Approximate values from a learned model for possibly hypothetical materials:

compound; symmetry; theory; result
gadolinium tungsten oxide (Gd₂W₂O₉); Pbcn; ML-r2SCAN shifted to the HSE06 gap; refractive index along the c axis at 589 nm 2.22
F₄La₄O₂SSe; P1̄; ML-DFT-r2SCAN; frequency of the strongest IR mode 281 cm^-1
Mg3SnSbRh8Au3; R3m; ML-DFT-r2SCAN; minimum unscreened plasma energy over polarizations 3.45 eV
silver aluminum oxide (AgAl₃O₅); P2₁/c; ML-DFT-r2SCAN; cohesive energy E_c 5.90 eV/atom
BiCY₄Zn; Cmcm; ML-r2SCAN+rVV10; stiffness coefficient c66 34.7 GPa
Nb₂SiTe₂; C2/c; ML-r2SCAN+rVV10; A^U 2.60
Ni8Si; I4/mmm; ML-DFT-r2SCAN; d ln M/d ln V 1.55
C₂₂H₁₂Sn₂; P2₁/c; ML-DFT-HSE06; predicted energy gap including spin-orbit interaction 2.54 eV
Co-Ni-Mn-Au compound Co₄NiMn₇Au₁₆; C222₁; ML-r2SCAN+U; spin polarization ratio at the Fermi energy (absolute value) 16.2 %
GeH₂S; Pna2₁; ML-DFT-HSE06; ρ 2.37 g/cm3
yttrium aluminum boride (Y₃Al₇B₂); R3̄m; ML-DFT-r2SCAN; interband imaginary permittivity ε″ at 0.75 eV 41.5
GeS₂; I4̄2d; ML-r2SCAN+rVV10 and r2SCAN; mean longitudinal optical phonon energy 35.7 meV